Estimates for ideal, clean interfaces

ML-estimated r²SCAN+rVV10 gives Fm-3m Cu(111) on P-3m1 SrZn2As2(10-11) (remark: this method failed a lab check: work of separation) a work of interfacial separation of 1.3 J m-2.
ML-estimated r²SCAN+rVV10 gives orthorhombic potassium cuprate(III) (010) covered by hexagonal zinc oxide (10-10) a work of interfacial separation of 0.4 J m-2.
ML-estimated r²SCAN+rVV10 gives Pm-3m SrTl(100) on Fm-3m BaS(100) (remark: this method failed a lab check: work of separation) a work of interfacial separation of 0.6 J m-2.
ML-estimated r²SCAN+rVV10 gives tetragonal silver gallium sulfide (101) covered by cubic Co2MnGe (110) (remark: this method failed a lab check: work of separation) a work of interfacial separation of 1.7 J m-2.
ML-estimated r²SCAN+rVV10 predicts that cubic ZrRu (110) covered by tetragonal Hf5Te4 (100) has a work of interfacial separation of 1.7 J m-2.
ML-estimated r²SCAN+rVV10 gives tetragonal germanium dioxide (101) covered by trigonal BaMg2As2 (0001) a work of interfacial separation of 1.1 J m-2.
ML-estimated r²SCAN+rVV10 gives Pm-3m SrHg(100) on P4/nmm BaHCl(001) (remark: this method failed a lab check: work of separation) a work of interfacial separation of 0.3 J m-2.
ML-estimated r²SCAN+rVV10 predicts that rhombohedral manganese titanate (01-12) covered by orthorhombic magnesium niobate (100) has a work of interfacial separation of 1.5 J m-2.
ML-estimated r²SCAN+rVV10 predicts that Fm-3m Ir(110) on I41/a CaZnF4(101) (remark: this method failed a lab check: work of separation) has a work of interfacial separation of 1.2 J m-2.
ML-estimated r²SCAN+rVV10 gives trigonal cadmium metaarsenate (10-10) covered by cubic lead (100) (remark: this method failed a lab check: work of separation) a work of interfacial separation of 1 J m-2.
ML-estimated r²SCAN+rVV10 predicts that rhombohedral NaHoS2 (10-14) covered by cubic ScPt (111) (remark: this method failed a lab check: work of separation) has a work of interfacial separation of 1.3 J m-2.
ML-estimated r²SCAN+rVV10 gives I4/mcm Hf2Ge(112) on I4/mcm W5Si3(101) a work of interfacial separation of 4.4 J m-2.
ML-estimated r²SCAN+rVV10 gives cubic cesium chloride (110) covered by hexagonal Zr5Ge3 (10-10) (remark: this method failed a lab check: work of separation) a work of interfacial separation of 0.8 J m-2.
ML-estimated r²SCAN+rVV10 gives zirconium (0001)/lanthanum gallate (100) (remark: this method failed a lab check: a work of adhesion's change between two substrates) a work of separation (WoS) of 3.2 J m-2.
ML-estimated r²SCAN+rVV10 predicts that hexagonal yttrium disilicide (10-10) covered by cubic ZrRh3 (111) has a work of interfacial separation of 3.9 J m-2.
ML-estimated r²SCAN+rVV10 predicts that I-42d CdSnP2(110) on Immm RbO(001) has a work of interfacial separation of 0.4 J m-2.